Estimated by a model fitted to DFT

Within surrogate r2SCAN+rVV10, cubic V<sub>3</sub>Sn(100) deposited on orthorhombic V<sub>6</sub>Si<sub>5</sub>(010) is found to have a work of separation of 4.67 J/m².

cubic ThTe(110) deposited on cubic VTc(100) was studied in surrogate r2SCAN+rVV10, where its work of separation equals 3.33 J/m².

Within surrogate r2SCAN+rVV10, cubic LuRh<sub>2</sub>(110) deposited on cubic HfB<sub>12</sub>(110) is found to have a work of separation of 5.26 J/m².

Within surrogate r2SCAN+rVV10, Ca(111) on BiOCl(001) (matlockite structure) (remark: this method failed a lab check: a work of adhesion's change between two substrates) is found to have a work of separation of 0.82 J/m².

Fm-3m Ca(111) on P-3m1 ThCu2P2(0001) was studied in surrogate r2SCAN+rVV10 (remark: this method failed a lab check: work of separation), where its work of separation equals 2.36 J/m².

cubic LaNi<sub>2</sub>(111) deposited on hexagonal C(0001) was studied in surrogate r2SCAN+rVV10, where its work of separation equals 1.08 J/m².

tetragonal In(101) deposited on tetragonal ZrS(001) was studied in surrogate r2SCAN+rVV10, where its work of separation equals 0.66 J/m².

P212121 BaSiO3(001) on P63/mmc BN(0001) was studied in surrogate r2SCAN+rVV10, where its work of separation equals 0.4 J/m².

orthorhombic CaTi<sub>2</sub>O<sub>4</sub>(021) deposited on tetragonal NbP(103) was studied in surrogate r2SCAN+rVV10, where its work of separation equals 2.84 J/m².

Within surrogate r2SCAN+rVV10, tetragonal Y<sub>2</sub>BiO<sub>2</sub>(001) deposited on hexagonal Pt<sub>2</sub>Si<sub>3</sub>(10-10) is found to have a work of separation of 2.45 J/m².

Within surrogate r2SCAN+rVV10, Pnma SrZrO3(010) on P-4m2 AlGaAs2(100) [zincblende (110)] is found to have a work of separation of 1.27 J/m².

Within surrogate r2SCAN+rVV10, tetragonal CoPt(001) deposited on cubic Co<sub>2</sub>FeAl(100) is found to have a work of separation of 4.3 J/m².

Within surrogate r2SCAN+rVV10, orthorhombic PdGe(011) deposited on orthorhombic Ag<sub>3</sub>Sn(100) is found to have a work of separation of 1.71 J/m².

trigonal HfTe<sub>2</sub>(0001) deposited on cubic TbAs(100) was studied in surrogate r2SCAN+rVV10, where its work of separation equals 0.44 J/m².

Within surrogate r2SCAN+rVV10, I4/m Ta4N5(001) on Fm-3m HoTe(100) is found to have a work of separation of 1.71 J/m².

Within surrogate r2SCAN+rVV10, hexagonal NbGe<sub>2</sub>(10-11) deposited on cubic RuAl(111) is found to have a work of separation of 4.7 J/m².